Estimates, from a fitted model

For each compound: ML-estimated band gap [eV]; ML-estimated mean atomic volume [Å³ per atom]; ML-estimated dielectric constant ε_∞; ML-estimated characteristic Debye temperature [kelvin]; ML-estimated tensile modulus [GPa]
LaYZn2P1.4As0.6O2 is 1.6, 17.60, 8.4, 367, 120
LuTl2In3Sn2S11 is 1.9, 25.1, 6.5, 207, 45.0
LaNaGeO4 is 5.2, 14.24, 3.34, 400, 104
LiGeB14 is 2.2, 8.16, 7.5, 1092, 369
Cu2Sn0.8Si0.2S3 is 1.3, 19.65, 8.8, 297, 74
TiLa0.96Pr0.04O3 is 0.16, 12.44, 4.99, 465, 171
K2Fe0.15Pt0.85Se2 is 1.4, 27.7, 5.3, 176, 33.1
Gd1.9Pr0.1S3 is 2.4, 22.6, 7.4, 286, 93
Sr2SmHo0.1Er0.9Te5 is 1.3, 33.8, 7.5, 189, 53
Fe1.96Al0.04Mo3O8 is 1.1, 11.11, 5.8, 439, 151
In0.97Ni0.03TaO4 is 4.7, 11.90, 4.42, 446, 208
AuCsF3 is 2.0, 19.78, 4.82, 157, 29.2
Zn2Ti3O8 (C2/c) is 3.2, 11.04, 4.72, 537, 181
K2S0.9Se0.1 is 2.1, 34.2, 2.98, 241, 26.0
ZnTbRbSe3 is 2.5, 28.5, 5.2, 191, 43.2
Fe2.84N0.1O3.9 is 1.9, 10.20, 6.5, 540, 180